Estimated by a model fitted to DFT

crystal, space group, case, functional, remark, result
corundum (Al2O3), -, F–C complex (F_i–C_O), ML-HSE06, -, association energy for C_O⁻ + F_i⁻ ⇌ (C_O-F_i)²⁻ (positive if bound) -0.17 eV
4H-SiC, P63mc, Be on Si's site next to Cl on Si's site, ML-estimated HSE06, -, association energy for neutral pair from neutral constituents (positive if bound) 4.25 eV
Si-I, -, Se–Pd complex (Se_Si–Pd_Si), ML-estimated HSE06, shallow levels aren't counted, charge-state transition level (+/0) referenced to the VBM 0.71 eV
ferroelectric orthorhombic HfO2, -, K–F complex (K_Hf–F_O), estimated HSE06, shallow levels aren't counted, charge-state transition level (2-/4-) referenced to the VBM 5.81 eV
monoclinic ZrO2, "P21/c, No. 14", W–In complex (W_Zr–In_Zr), ML-predicted HSE06, -, association energy for In_Zr⁻ + W_Zr⁺ ⇌ (In_Zr-W_Zr)⁰ (positive if bound) 0.35 eV